These calculated values have been blurred a little, so none is exact.

Approximate r²SCAN+rVV10 with HSE06 band edges predicts the conduction band offset (top layer relative to the bottom layer) for 1L-antimonene/1L-HfS$_2$ (remark: unreliable, as it has next to no gap) to be about 1.41 eV.
In the approximate r²SCAN+rVV10 with HSE06 band edges description of 1L-TeO$_2$/1L-BiITe, the conduction band offset (top layer relative to the bottom layer) is about 1.49 eV.
According to approximate r²SCAN+rVV10 with HSE06 band edges, the conduction band offset (top layer relative to the bottom layer) for 1L-SnS$_2$/1L-CdPSe$_3$ equals -0.71 eV.
The approximate r²SCAN+rVV10 with HSE06 band edges functional places the conduction band offset (top layer relative to the bottom layer) for 1L-PdSe$_2$/1L-PtSe$_2$ at 0.44 eV.
The approximate r²SCAN+rVV10 with HSE06 band edges functional places the conduction band offset (top layer relative to the bottom layer) for 1L-CaI$_2$/1L-Bi$_2$Se$_3$ at about 2.83 eV.
The approximate r²SCAN+rVV10 with HSE06 band edges prediction for the conduction band offset (top layer relative to the bottom layer) of 1L-PtSe$_2$/1L-PtTeS is 0.70 eV.
